Values estimated by a neural network for possibly hypothetical materials:

* NiP₂Se₆ in C2, interchange of one Ni atom and one Se atom, charge: 0: ML-r²SCAN+rVV10 formation energy of a close antisite pair 2.1 eV
* Al₄Ge₂NiY in R-3m, interchange of one Al atom and one Ge atom, charge: 0: ML-r²SCAN formation energy of a close antisite pair 1.9 eV
* AgGaS₂ in I-42d, interchange of one Ag atom and one Ga atom, charge: 0: ML-r²SCAN formation energy of a close antisite pair 1.8 eV
* SrPdGe3 in Cmcm, Ge and Pd on each other's sites, charge: 0: ML-r²SCAN formation energy of a close antisite pair 0.7 eV